Estimated by a model fitted to DFT

A S atom occupying a P site beside a Ni_Ga substitution in zinc-blende GaP was studied in estimated HSE06, where its complex binding energy with E_F at mid-gap equals 0.64 eV. Al on In's site next to Sn on In's site in InGaZnO4 (space group P2/m) (an ordered alloy) was studied in estimated HSE06, where its binding energy (positive if they attract) (between neutral defects) equals -0.05 eV. Within ML-estimated HSE06, B on Mg's site next to C on O's site in MgO (space group Fm-3m) is found to have a binding energy (positive if they attract) (between neutral defects) of 4.82 eV. Within ML-HSE06, a nearest-neighbor pair of interstitial Co and an Y atom occupying a Ga site in wurtzite GaN is found to have an energy gain upon Y_Ga(0) + Co_i(+3) → Y_Ga–Co_i(+3) of 0.22 eV. The Ni_Hf substitutional defect with a vacant O site as its nearest neighbour in polar orthorhombic HfO2 was studied in surrogate HSE06, where its neutral-state association energy equals 6.17 eV. Ag at an Al site next to an O vacancy in corundum (Al2O3) was studied in ML-HSE06, where its binding energy (positive if they attract) (Ag_Al(-1) + v_O(+2) → Ag_Al–v_O(+1)) equals 2.06 eV. A Sb_Ga substitution next to interstitial cobalt in monoclinic Ga2O3 was studied in ML-estimated HSE06, where its binding energy when E_F lies at mid-gap equals -1.38 eV. The nearest-neighbour configuration of one Cl atom in place of a host Ge atom and the N interstitial in diamond-cubic Ge (space group Fd-3m) was studied in surrogate HSE06, where its fixed-charge binding energy for Cl_Ge(+1) + N_i(-1) → Cl_Ge–N_i(0) equals 1.85 eV. Substitutional Hf on the Si sublattice beside an Al_Si substitution in orthorhombic Si2N2O was studied in estimated HSE06, where its neutral-state association energy equals 0.24 eV. Within surrogate HSE06, Re on the Si site beside a Ge_Si substitution in silicon is found to have an energy gain upon Ge_Si(0) + Re_Si(+2) → Ge_Si–Re_Si(+2) of 0.07 eV. Within surrogate HSE06, the F_i defect immediately neighbouring Se substituting for O in hexagonal GeO2 is found to have a binding energy (positive if they attract) (Se_O(+1) + F_i(0) → Se_O–F_i(+1)) of 2.53 eV. Within surrogate HSE06, Pd on the Ge sublattice adjacent to Mn substituting for Si in zinc-blende SiGe (an ordered alloy) is found to have a stabilization energy of the pair in Mn_Si(-1) + Pd_Ge(-1) → Mn_Si–Pd_Ge(-2) of 0.6 eV.